The (331) surface of Sm2Sn2O7 [Fd-3m] was studied in an ML model of the study of adsorption in HSE06 (starting from r2SCAN's structures), where its H adsorption energy (HSE06) equals -1.47 eV.
Within ML-r2SCAN and r2SCAN+rVV10, PbBaS<sub>2</sub> [P2<sub>1</sub>/c] is found to have a total (electronic + ionic) dielectric constant of 20.7.